# Machine-learning estimates for possibly hypothetical materials (not simulated directly)

When tetragonal K3GeGa3 (space group No. 82) is calculated with ML-r2SCAN+rVV10, the energy of the next conduction band above the lowest one is 0.3 eV.
When Tl2WSe4 (space group C2) is calculated with ML-r2SCAN, the energy of the next conduction band above the lowest one is 0.3 eV.
When SrPdF6 (space group R-3m) is calculated with ML-r2SCAN, the energy of the next conduction band above the lowest one is 0.1 eV.
When monoclinic C6H8BrNO3 (space group No. 14) is calculated with ML-r2SCAN+rVV10, the energy of the next conduction band above the lowest one is 0.0 eV.
When triclinic TlB4Se6(SeH)3 (space group No. 2) is calculated with ML-r2SCAN+rVV10, the energy of the next conduction band above the lowest one is 0.1 eV.
When trigonal ZnMn2O8 (space group No. 164) is calculated with ML-r2SCAN+rVV10, the energy of the next conduction band above the lowest one is 0.1 eV.
We ran ML-r2SCAN+rVV10 on ZnH2Cl2 (space group C2/m) and found that its energy of the next conduction band above the lowest one is 1.1 eV.
When K2AcBiSe4 (space group P2/m) is calculated with ML-r2SCAN+rVV10, the energy of the next conduction band above the lowest one is 0.8 eV.
We ran ML-r2SCAN+rVV10 on triclinic TlBi25O39 (space group No. 1) and found that its energy of the next conduction band above the lowest one is 0.2 eV.
We ran ML-r2SCAN+rVV10 on hexagonal Fr3Ru2Cl9 (space group No. 194) and found that its energy of the next conduction band above the lowest one is 0.0 eV.
When monoclinic Ge3TcS8F48 (space group No. 12) is calculated with ML-r2SCAN+rVV10, the energy of the next conduction band above the lowest one is 0.1 eV.
We ran ML-r2SCAN+rVV10 on orthorhombic Fr(H2)(SH) (space group No. 26) and found that its energy of the next conduction band above the lowest one is 0.5 eV.
When monoclinic Si3Pt7SeS19 (space group No. 12) is calculated with ML-r2SCAN+rVV10, the energy of the next conduction band above the lowest one is 0.2 eV.
We ran ML-r2SCAN on monoclinic ZnHf(BO3)2 (space group No. 14) and found that its energy of the next conduction band above the lowest one is 0.2 eV.
We ran ML-r2SCAN+rVV10 on tetragonal rubidium tetrafluoroaluminate (RbAlF4) (space group No. 127) and found that its energy of the next conduction band above the lowest one is 1.9 eV.
When monoclinic H5C3S3O3F3 (space group No. 8) is calculated with ML-r2SCAN+rVV10, the energy of the next conduction band above the lowest one is 0.1 eV.